Formula	Symmetry	Theory	Result
CaBiGaO4	Cmcm	ML-r²SCAN	static dielectric constant 23
TiCaTeO<sub>6</sub>	P-31c, No. 163	ML-r²SCAN	electronic permittivity by r2SCAN 3.8